Estimated by a model fitted to DFT

## β-Si3N4, In interstitial migration, +3 charge state
ML-estimated r2SCAN results
migration barrier: 0.14 eV

## wurtzite ZnO, Fe interstitial migration, +2 charge state
ML-estimated r2SCAN results
migration barrier: 0.74 eV

## Si (Fd-3m), Ag migration by the interstitial mechanism, diamond-cubic, charge 0
ML-predicted r2SCAN results
migration barrier: 0.37 eV

## zincblende CdTe, Cd-vacancy-assisted migration of Cd-site Ta, +1 charge state
ML-predicted HSE06 results
migration barrier: 1.64 eV

## corundum Al2O3, Mn interstitial migration, +4 charge state
ML-predicted r2SCAN results
migration barrier: 3.7 eV

## GaN (P63mc), Zr migration by the interstitial mechanism, wurtzite, charge 0
ML-predicted r2SCAN results
migration barrier: 1.59 eV

## zincblende BAs, Mn interstitial migration, +1 charge state
estimated HSE06 results
migration barrier: 1.8 eV

## rocksalt TiN, N-vacancy-assisted migration of N-site K
ML-estimated r2SCAN results
migration barrier: 3.39 eV

## 4H-SiC, C-vacancy-assisted migration of C-site Fe, neutral
ML-r2SCAN results
migration barrier: 4.58 eV

## cuprite Cu2O, Ga interstitial migration, +1 charge state
surrogate HSE06 results
migration barrier: 0.51 eV

## zincblende GaP, Co interstitial migration, +1 charge state
ML-estimated HSE06 results
migration barrier: 0.73 eV

## Sc2O3 (Ia-3), Y migration by the interstitial mechanism, bixbyite, charge +3
ML-predicted r2SCAN results
migration barrier: 2.12 eV